Estimated by a model fitted to DFT

Pbam Ca$_2$SnO$_4$(010)/I4/mmm Dy$_2$O$_2$Te(101) stack
functional: ML-estimated r2SCAN+rVV10
separation work: 1.4 J/m2

Pnma GeS(001)/F$\bar{4}$3m ZnTe(110) stack
functional: ML-estimated r2SCAN+rVV10
separation work: 0.3 J/m2